# Neural-network predictions for known or invented materials

| formula | space group | case | method | remark | result |
|---|---|---|---|---|---|
| Cs$_2$HgSeBr$_6$ | I4/mmm | - | ML-r²SCAN+rVV10 | - | m* of holes parallel to the (001) plane 0.8 mₑ |
| europium(II) iodide (EuI$_2$) | Pnma | - | ML-r²SCAN+rVV10 and PBEsol+U | - | IR intensity of the most intense mode 59 km/mol |
| Ba4Mg2Ga3Si3Au4 | P4/mmm | - | ML-r2SCAN meta-GGA | - | density of states at the Fermi level 0.33 per eV per atom |
| PoFeSbO6 | P312 | at 300 K | ML-r²SCAN+U | - | percentage contribution of tunneling to thermal conductivity 6 |
| PdPt$_5$Cu$_6$ | P2/m | - | ML-r2SCAN meta-GGA | - | minimum unscreened ħω_p over polarizations 5.5 eV |
| Cu(111) on RhSi(110) (FeSi structure) | - | - | ML-r²SCAN+rVV10 | this method failed a lab check | work of adhesion (capped at twice the metal surface energy) 2.9 J m⁻² |
| VGa$_2$ | Pnma | - | ML-r2SCAN meta-GGA | - | cell volume per atom 15 Å3/atom |
| Li3AgP4H8Se6S2 | Pm | - | ML-r²SCAN+rVV10 | - | E(VB) − E(VB−1) 0.20 eV |
| Au6ZnSi5 | Immm | - | ML-r2SCAN meta-GGA | - | reflectance at the dip 65 % |
| CaHg$_3$Au$_2$N$_4$F$_2$ | P1 | - | ML-r2SCAN meta-GGA | - | vibrational free energy F$_{vib}$ at T = 600 K -134 meV per atom |
| Sc$_{10}$UCo$_5$Ag$_8$Pb$_2$ | P-3m1 | - | ML-r2SCAN meta-GGA | - | Poisson ratio 0.33 |
| Se13H21Cl2FN2Pd | P-1 | - | ML-r²SCAN with spin–orbit coupling | - | conduction band spin splitting parameter α$_c$ 0.000 eV Å |